Estimates, from a fitted model

For each compound: ML-estimated mean atomic volume [Å³ per atom]; ML-estimated highest Raman-active frequency [cm-1]
NaWHCoO5, 11.1 1700
La2N3, 16.7 910
PSeO4, 12.9 1100
lutetium oxide fluoride, 12.6 550
LiCr2AuO8, 13.3 930
Ba4VB2Se14, 28 690
CdCu5O2F5H3 [P2_1/c], 11.1 1800
CsErO2, 18.2 480
YbSiNi2, 14.5 340
Na7GdW10O65Cl, 16.8 1200
K4SeI2O4, 26 740
CsIn7S11, 24 370
NaZrS2O9F2, 14.3 1300
LiAl0.72Zn0.28, 15.9 400
CuH4Br2O2, 13.8 3000
LiH6Si6O4Cl, 14.9 2400
BaBiSe2F [P-1], 27 260
Cu0.94F0.06, 11.9 290
YGa7H3, 15.1 900
NiBF5, 11.5 1100
Ti2In, 18.4 270
Cr4Ni2N, 11.0 580
CeSn2Zn2, 23 200
Rb6InTe4Br, 42 160